Machine-learning estimates, not calculations

{"formula": "Ni3P(110) on a RuAl(111) substrate", "xc": "estimated r2SCAN+rVV10", "work of separation per unit area [J m-2]": 3.87}
{"formula": "Cmcm TaB(001) on I41/amd Sn(101)", "xc": "estimated r2SCAN+rVV10", "work of separation per unit area [J m-2]": 2.74}
{"formula": "ZnSe(110) on a TlI(111) substrate", "xc": "estimated r2SCAN+rVV10", "work of separation per unit area [J m-2]": 0.43}
{"formula": "Fm-3m KBr(110) on Fm-3m K2Pt(110)", "xc": "estimated r2SCAN+rVV10", "work of separation per unit area [J m-2]": 0.41}
{"formula": "Fm-3m HfC(100) on P63/mmc NiSb(0001)", "xc": "estimated r2SCAN+rVV10", "work of separation per unit area [J m-2]": 3.04}
{"formula": "Fm-3m Al(100) on Pm-3m TiIr3(110)", "xc": "estimated r2SCAN+rVV10", "work of separation per unit area [J m-2]": 5.43}
{"formula": "Pca21 CoAsS(120) on R-3m SrCN2(11-20)", "xc": "estimated r2SCAN+rVV10", "work of separation per unit area [J m-2]": 0.74}
{"formula": "Pnma Pt2Ge3(100) on P-6m2 MoP(10-11)", "xc": "estimated r2SCAN+rVV10", "work of separation per unit area [J m-2]": 2.93}
{"formula": "TaMoN(001) on an Ir3Ge7(100) substrate", "xc": "estimated r2SCAN+rVV10", "work of separation per unit area [J m-2]": 1.72}
{"formula": "Nb(100) on a RbDyS2(10-11) substrate", "xc": "estimated r2SCAN+rVV10", "remark": "this method failed a lab check: work of separation", "work of separation per unit area [J m-2]": 1.52}
{"formula": "TiO(001) on a CaZn2P2(10-11) substrate", "xc": "estimated r2SCAN+rVV10", "remark": "this method failed a lab check: work of separation", "work of separation per unit area [J m-2]": 1.43}
{"formula": "CsAgO(101) on an Ag2SO4(001) substrate", "xc": "estimated r2SCAN+rVV10", "work of separation per unit area [J m-2]": 0.52}
{"formula": "Fm-3m Ag(110) on Pnma Co2Si(100)", "xc": "estimated r2SCAN+rVV10", "work of separation per unit area [J m-2]": 2.39}
{"formula": "Au(001) on ZrSiO4(100) (zircon structure)", "xc": "estimated r2SCAN+rVV10", "remark": "this method failed a lab check: a work of adhesion's change between two substrates", "interface separation energy [J m-2]": 0.71}
{"formula": "CdO(100) on a Ba2HfS4(001) substrate", "xc": "estimated r2SCAN+rVV10", "work of separation per unit area [J m-2]": 0.66}
{"formula": "Sr(10-10) on a Be(0001) substrate", "xc": "estimated r2SCAN+rVV10", "work of separation per unit area [J m-2]": 1.89}
{"formula": "Ti3O(10-10) on a HfB12(111) substrate", "xc": "estimated r2SCAN+rVV10", "work of separation per unit area [J m-2]": 5.52}
{"formula": "Ti2O(01-11) on a NaCl(100) substrate", "xc": "estimated r2SCAN+rVV10", "remark": "this method failed a lab check: work of separation", "work of separation per unit area [J m-2]": 0.45}
{"formula": "rhombohedral CuAlO2(01-12) on a cubic GaN(100) substrate", "xc": "estimated r2SCAN+rVV10", "work of separation per unit area [J m-2]": 1.89}
{"formula": "β-W(110) on a NbSb2(20-1) substrate", "xc": "estimated r2SCAN+rVV10", "work of separation per unit area [J m-2]": 3.36}
{"formula": "PtCoO2(01-12) on a VH2(110) substrate", "xc": "estimated r2SCAN+rVV10", "work of separation per unit area [J m-2]": 2.91}
{"formula": "Ibam Ti6Ge5(110) on Pnnm NiSb2(010)", "xc": "estimated r2SCAN+rVV10", "work of separation per unit area [J m-2]": 2.11}
{"formula": "Ba2TiSi2O8(100) on a MnTiO3(0001) substrate", "xc": "estimated r2SCAN+rVV10", "work of separation per unit area [J m-2]": 1.15}
{"formula": "Pm-3m FeNi3(100) on Pm-3n W(100)", "xc": "estimated r2SCAN+rVV10", "work of separation per unit area [J m-2]": 6}